1. Cr in Im-3m, isolated S solute atom: ML-r²SCAN heat of solution from its element 1.3 eV
2. Sc3Zn4S2 in Pnnm: ML-r²SCAN predicted band gap 0.0 eV
3. ordered Hf0.5Zr0.5SiSe in P4mm: ML-r²SCAN bulk modulus 60 GPa
4. LaMg2V in Cmcm: ML-r²SCAN plasma frequency 2.1 eV